formula & space group & method & remark & result \\
\hline
Sc$_{2}$Bi$_{4}$PdRu$_{2}$ & P$\bar{1}$, no. 2 & ML-r2SCAN & - & formation enthalpy -0.4 eV/atom \\
amorphous Ge47As20Se33 & - & ML-r²SCAN+rVV10 & a learned potential made the glass & mass density ρ$_{m}$ 4.9 g/cm^3 \\